ML estimates

According to ML-HSEsol, Si11As4 in F-43m has an optical permittivity ε_opt of 12.